formula  symmetry  theory  free-carrier plasma frequency [eV]
W7V14Al7Nb5Ta2  Ama2, no. 40  ML-r2SCAN  2.16